Machine-learning estimates, not calculations

ML-predicted r2SCAN+rVV10 run on Cmc21 Ag2GeS3(100)/F-43m ScPtSb(110) interface finished: W_sep = 1.15 J m⁻²
ML-predicted r2SCAN+rVV10 run on Fd-3m LaRu2(111)/Fm-3m Rh(110) interface finished: W_sep = 3.73 J m⁻²